Estimates for ideal, clean interfaces

the marcasite-type NiSb2(110)/B2 HoHg(110) interface was studied in estimated r²SCAN+rVV10, where its ideal work of separation (W_sep) equals 2.3 J/m².
P6/mmm LaZn5(11-21) on I4/mmm La2O2Te(101) was studied in estimated r²SCAN+rVV10 (remark: this method failed a lab check: work of separation), where its ideal work of separation (W_sep) equals 1.1 J/m².